Estimates, from a fitted model

Table. ML-estimated coefficient of thermal conductivity [W/(m K)].
TbRe2Ge4B2, 8
Co1.02Ta2.95Nb0.05S6, 3.6
Sc2CdIn2S7, 2.1
NbAsTe [P4/nmm], 8
LaRb3Ge5H2O14, 1.4
Ta2Na16ON8, 2.6
Ca0.97Sr0.03F2, 7.2
Sr3BaS4, 4.0
Mg2Cs2Se3O12, 1.6
LaSe0.99O0.01, 21
Ge0.3W0.7Se2, 5.4
KSnTe2O4F, 1.7
Ta2AgBi4O8F7, 0.8
HgYb2S4, 1.6
Na2BaNb2O7, 1.7
Zn6BeSr3SiAs8, 1.6
La2SiAg6Se2O6, 0.65
Ga2Cd2K3Cl13, 0.8
Hg4GeSe6, 0.58
Er2Yb2Tb2Si6O21, 3.9
BiAgTeO [P4/nmm], 0.61
BiYbSr2O6, 2.6
Ca2S3O8, 3.1
Lu1.1Er0.9Ge2O7 [C2/m], 4.6
Cd3P3Y, 3.1
Cu0.4125Ag0.1375Tl0.4InTe2, 0.70
Ge2Sb2Se5, 0.64
Bi4Tl2GeO9, 0.8
YbCu2.17Ga9.83, 25
Be0.17Hg0.83Te [F-43m], 0.9
NiCrSb3 [Pbcm], 8
BiPTi2 [P63/mmc], 7.3